Sr₂Al₂GeO₇ (P2₁, No. 4) / ML-r2SCAN meta-GGA / effective g_33 along the optimum direction 34 mV m/N